- GeSe monolayer supported on Sb(0001): ML-r2SCAN+rVV10 unrelaxed work of separation 0.36 J/m²
- WSi2N4 monolayer supported on Ga(010): ML-r2SCAN+rVV10 unrelaxed work of separation 0.26 J/m²